Surrogate-model predictions

ML-predicted HSE06 run on ferroelectric orthorhombic HfO2, P on Hf's site next to a vacancy of Hf finished: binding energy, neutral complex from neutral partners = 3.96 eV